Compound; Space group; Case; Theory; Remark; Result
Ba₂YSbO₆; Fm3̄m, #225; Mg_Y, at the defect's most favorable μ limit; ML-r²SCAN with HSE06 band edges; further charges may be stable; formation energy ΔE_f with the Fermi level at the center of the bandgap -1.1 eV
BaSr₂AlO₄F; I4/mcm, #140; Se_F; ML-HSE06 hybrid DFT; further charges may be stable; (0/-) charge transition level above the VBM 1.4 eV
amorphous Si57La43 oxynitride with 34% N; -; -; ML-HSE06 hybrid DFT; a learned potential made the glass; estimated energy gap including band tails 4.2 eV
SrZn₂As₂; Pnma, #62; -; ML-r2SCAN meta-GGA; -; ΔE_f -0.8 eV/atom
MgGeO₃; R3̄, #148; Cᵢ; an ML model of the study of a defect (r²SCAN, against HSE06's band edges, with one trapped carrier's self-interaction removed); further charges may be stable; mid-gap defect formation energy in the most favourable chemical-potential limit 5.2 eV
As₁₇Sb₃₉Se₄₄ glass; -; -; ML-r²SCAN with HSE06's shift; "a learned potential made the glass; this method failed a lab check"; estimated optical band gap (Tauc) 0.9 eV
Ge₄₄Si₁₃Se₄₃ glass; -; -; ML-r²SCAN+D3; a learned potential made the glass; estimated energy gap excluding band tails 1.4 eV
amorphous Al68Hf32 oxynitride with 50% N; -; -; ML-r²SCAN+rVV10; a learned potential made the glass; density (d) 5.8 g/cm³
C₁₄H₄₂CdN₄O₁₆; C2, #5; -; ML-r²SCAN+rVV10; -; hole effective mass m_h* 13 m0
La₃AuO₄; P4/mmm, #123; -; ML-r2SCAN meta-GGA; -; hole effective mass m_h* 0.8 m0
PdF₂; Pbca, #61; -; ML-r2SCAN meta-GGA; -; compression modulus 39 GPa
ZrNi3Ag2Ge6Ir6; P42mc; -; ML-r²SCAN, quasi-harmonic to first order; -; r2SCAN-calculated average linear thermal expansivity at T = 300 K 9 ppm/K
monoclinic LaTaO₄ (001)/cubic Cu₃TaSe₄ (100); -; -; ML-r²SCAN+rVV10; this method failed a lab check; W_sep 0.9 J/m^2
Pt; Fm3̄m, #225; dilute Ir dopant; ML-r2SCAN meta-GGA; -; solution energy E_sol (elemental solute reference) 0.1 eV
HfGe; Pnma, #62; -; ML-r2SCAN meta-GGA; -; direction-averaged coefficient of linear thermal expansion (CLTE) at 300 K 9 ppm/K
Ag (110)/ML antimonene contact; -; -; ML-r²SCAN+rVV10; -; rigid work of separation 0.9 J/m^2